Surrogate-model predictions

Cu2O (Pn-3m), Sb on Cu's site next to interstitial N; estimated HSE06; binding energy with the Fermi level at mid-gap 1.52 eV